Pt$_4$Be$_2$Zn (P4/mmm) | ML-DFT (PBEsol) | shear modulus 92 GPa